Estimates, from a fitted model

For each compound: ML-estimated lattice parameter a [Å]; ML-estimated Debye temperature Θ_D [kelvin]; ML-estimated volume modulus [GPa]; ML-estimated thermal conductivity [W/(m K)]
cubic TbAlCu$_2$ (Fm$\bar{3}$m) 6.48 290 93 26.1
HoCu1.6Ga10.4 (I4/mmm) 7.44 300 79 28.0
Rb2KReF6 (Fm-3m) 9.15 230 35.0 1.10
tetragonal Ba$_2$Nd$_{0.66}$Mn$_{0.34}$MoO$_6$ (I4/m) 6.48 370 123 1.77
Gd1.59Sr0.41MnO4 (I4/mmm) 6.036 400 146 1.93
cubic GeW$_3$O$_8$ (Ia$\bar{3}$) 6.85 440 224 6.9
GdSnPt (P-62m) 7.55 230 114 10.8
rhombohedral CaGe$_{1.75}$O$_{0.25}$ (R$\bar{3}$m) 6.62 310 61 7.9